Machine-learning estimates, not calculations

formula	method	remark	result
YSi(111) (CrB type)–Ni(111) interface	ML-r2SCAN+rVV10	this method has passed no lab check, and failed one on pairs that react	reversible work per unit area to separate the interface into two free surfaces 3.4 J/m2
IrGe(011) (Pnma)/K2PtS2(001) (Immm)	ML-r2SCAN+rVV10	this method failed a lab check: work of separation	work per unit area to separate the interface into two free surfaces 0.5 J/m2
P63/mmc Hf(10-11) on Pm-3m LuMg(110)	ML-r2SCAN+rVV10	-	work per unit area to separate the interface into two free surfaces 2.9 J/m2
Sb(01-15) (R-3m)/Ru(10-11) (P6_3/mmc)	ML-r2SCAN+rVV10	-	work per unit area to separate the interface into two free surfaces 2.8 J/m2
Pd2Si(0001) (P-62m)/La(0001) (P6_3/mmc)	ML-r2SCAN+rVV10	-	work per unit area to separate the interface into two free surfaces 3.2 J/m2
YGe(010) (Cmcm)/TiB2(10-11) (P6/mmm)	ML-r2SCAN+rVV10	-	work per unit area to separate the interface into two free surfaces 2.7 J/m2
Ag2BaSnS4(010) (I222)/Na2S(111) (Fm-3m)	ML-r2SCAN+rVV10	-	work per unit area to separate the interface into two free surfaces 0.3 J/m2
ZnF2(100) (P4_2/mnm)/MgO(100) (Fm-3m)	ML-r2SCAN+rVV10	-	work per unit area to separate the interface into two free surfaces 0.7 J/m2
Li(110) (Im-3m)/SrNbO3(100) (Pnma)	ML-r2SCAN+rVV10	-	work per unit area to separate the interface into two free surfaces 1.1 J/m2
Ac(100) (Fm-3m)/MgB2(10-10) (P6/mmm)	ML-r2SCAN+rVV10	-	work per unit area to separate the interface into two free surfaces 3.3 J/m2
Pmmn Cu3Al(100) on 4H SiC(10-10)	ML-r2SCAN+rVV10	this method failed a lab check: work of separation	work per unit area to separate the interface into two free surfaces 2.8 J/m2
R-3m HgIn(01-12) on P3121 BeF2(10-10)	ML-r2SCAN+rVV10	this method failed a lab check: work of separation	work per unit area to separate the interface into two free surfaces 0.4 J/m2
AuSn4(001) (Ccce)/CoSi2(111) (Fm-3m)	ML-r2SCAN+rVV10	-	work per unit area to separate the interface into two free surfaces 1.7 J/m2
Au(111) (Fm-3m)/LaTe(100) (Fm-3m)	ML-r2SCAN+rVV10	-	work per unit area to separate the interface into two free surfaces 1.8 J/m2
TiAl3(001) (I4/mmm)/V(111) (Im-3m)	ML-r2SCAN+rVV10	-	work per unit area to separate the interface into two free surfaces 3.9 J/m2
Immm Ti3B4(001) on P63/mcm Ti5Si3(10-11)	ML-r2SCAN+rVV10	-	work per unit area to separate the interface into two free surfaces 3.7 J/m2